Machine-learning estimates, not calculations

Crystal, Functional, Remark, Work of separation [J/m^2]
Fm-3m LaH2(111) on I4/mmm Pr2O2Te(101), ML-r²SCAN+rVV10, this method failed a lab check: work of separation, 0.75
Zr₃Si(110)/ScPt₃(110) junction, ML-r²SCAN+rVV10, -, 5.47
Pmmn RuB2(110) on P-3m1 PdTe2(0001), ML-r²SCAN+rVV10, -, 1.45
Pd₃S(001)/CoSi₂(111) junction, ML-r²SCAN+rVV10, -, 2.9